These calculated values have been blurred a little, so none is exact

| formula | symmetry | case | functional | remark | binding energy of the complex (Ca_Hf (q = 0) + W_Hf (q = +2) ⇌ (Ca_Hf-W_Hf) (q = +2), energy cost of separating the pair) [eV] |
|---|---|---|---|---|---|
| monoclinic HfO2 | P21/c | Ca on Hf's site next to W on Hf's site | approximate hybrid DFT (HSE06) | the host may rearrange around Ca_Hf–W_Hf(+2); the host may rearrange around Ca_Hf(0) | 0.56 |